# Learned estimates of DFT results (not simulated directly)

Compound & Functional & Remark & Valence offset (film less substrate) [eV] \\
\hline
orthorhombic Ba$_{2}$ZnBi$_{2}$(010)/hexagonal CdSe(10$\bar{1}$0) interface & ML-r²SCAN+rVV10 with HSE06 band edges & - & 1.71 \\
rhombohedral Bi$_{2}$Te$_{2}$S(0001)/rhombohedral LaCuO$_{2}$(01$\bar{1}$2) interface & ML-r²SCAN+rVV10 with HSE06 band edges & - & 0.28 \\
cubic SnTe(111)/rock-salt MgO(100) interface, coincidence cell 2 & ML-r²SCAN+rVV10 with HSE06 band edges & - & 2.73 \\
PbFCl-type LaSF(101)/tetragonal Ba$_{2}$OTe(001) interface & ML-r²SCAN+rVV10 with HSE06 band edges & - & -1.24 \\
Fm-3m PbF2(111) on P42/mmc PtS(101) & ML-r²SCAN+rVV10 with HSE06 band edges & - & -2.35 \\
orthorhombic MgTi$_{2}$O$_{5}$(110)/tetragonal CaO$_{2}$(001) interface & ML-r²SCAN+rVV10 with HSE06 band edges & - & -0.98 \\
orthorhombic CsS(101)/cubic Ge(100) interface & ML-r²SCAN+rVV10 with HSE06 band edges & - & -1.70 \\
P63mc GaN(0001)B on F-43m BN(100) & ML-r²SCAN+rVV10 with HSE06 band edges & - & -0.68 \\
K2PtCl4(201) [P4/mmm] on a BaCu2S2(101) [Pnma] substrate & ML-r²SCAN+rVV10 with HSE06 band edges & - & -2.00 \\
orthorhombic AlGaN$_{2}$(100) [wurtzite (11-20)]/tetragonal SnO$_{2}$(100) interface, coincidence cell 2 & ML-r²SCAN+rVV10 with HSE06 band edges & - & 1.15 \\
I4/mmm BaO2(001) on Pnma BiCuS2(001) & ML-r²SCAN+rVV10 with HSE06 band edges & - & -0.02 \\
I23 Bi12SiO20(100) on I-42d CuGaSe2(110), fit 2 & ML-r²SCAN+rVV10 with HSE06 band edges & - & -1.93 \\
triclinic In$_{4}$Sn$_{3}$O$_{12}$(001)/cubic Rb$_{2}$S(111) interface & ML-r²SCAN+rVV10 with HSE06 band edges & - & -2.10 \\
trigonal Ge$_{2}$Sb$_{2}$Te$_{5}$(0001)/cubic Ge(111) interface & ML-r²SCAN+rVV10 with HSE06 band edges & - & -0.12 \\
chalcopyrite CuInTe$_{2}$(110)/kesterite Cu$_{2}$ZnGeTe$_{4}$(001) interface & ML-r²SCAN+rVV10 with HSE06 band edges & - & -0.04 \\
orthorhombic SrGa$_{2}$Te$_{4}$(010)/tetragonal Ga$_{2}$AsP(100) [zincblende (110)] interface & ML-r²SCAN+rVV10 with HSE06 band edges & - & -0.06 \\
I-42d ZnSnAs2(110) on R-3m Ba3As2O8(01-12), fit 2 & ML-r²SCAN+rVV10 with HSE06 band edges & - & 3.70 \\
rock-salt MgO(100)/cubic HfPdSn(110) interface, coincidence cell 2 & ML-r²SCAN+rVV10 with HSE06 band edges & - & -3.71 \\
orthorhombic Bi$_{2}$S$_{3}$(100)/cubic SrTiO$_{3}$(110) interface & ML-r²SCAN+rVV10 with HSE06 band edges & - & 0.99 \\
cubic SrTe(100)/cubic MgAl$_{2}$O$_{4}$(100) interface & ML-r²SCAN+rVV10 with HSE06 band edges & - & 3.53 \\
tetragonal Cu$_{2}$HgGeS$_{4}$(110)/cubic Ar(100) interface & ML-r²SCAN+rVV10 with HSE06 band edges & - & 5.13 \\
orthorhombic GaO$_{2}$H(100)/rhombohedral NaYS$_{2}$(10$\bar{1}$4) interface, coincidence cell 2 & ML-r²SCAN+rVV10 with HSE06 band edges & - & -2.86 \\
α-GaGeTe(0001)/antiperovskite K$_{3}$OI(100) interface & ML-r²SCAN+rVV10 with HSE06 band edges & - & 0.10 \\
cubic NaBr(100)/cubic Rb$_{3}$AuO(100) interface & ML-r²SCAN+rVV10 with HSE06 band edges & - & -3.10 \\
tetragonal Cu$_{2}$HgGeS$_{4}$(001)/hexagonal BN(0001) interface & ML-r²SCAN+rVV10 with HSE06 band edges & - & 1.61 \\
cubic SiGe(110)/tetragonal BaHfN$_{2}$(001) interface, coincidence cell 2 & ML-r²SCAN+rVV10 with HSE06 band edges & - & 0.14 \\
tetragonal BaCu$_{2}$O$_{2}$(100)/monoclinic InTaO$_{4}$(010) interface & ML-r²SCAN+rVV10 with HSE06 band edges & - & 2.32 \\
cubic Dy$_{2}$O$_{3}$(110)/perovskite GdGaO$_{3}$(001) interface, coincidence cell 2 & ML-r²SCAN+rVV10 with HSE06 band edges & 4f levels left out & 0.19 \\
δ-ZnCl$_{2}$(010)/tetragonal Si$_{3}$Ge(112) [diamond structure (110)] interface & ML-r²SCAN+rVV10 with HSE06 band edges & - & -3.52 \\
orthorhombic YFeO$_{3}$(110)/monoclinic VS$_{4}$(11$\bar{1}$) interface & ML-r²SCAN+rVV10 with HSE06 band edges & - & -1.42 \\
R-3m Bi2Se3(0001) on R-3c LaAlO3(10-14) & ML-r²SCAN+rVV10 with HSE06 band edges & - & 1.61 \\
cubic ZnS(110)/cubic Ge(100) interface & ML-r²SCAN+rVV10 with HSE06 band edges & - & -2.02 \\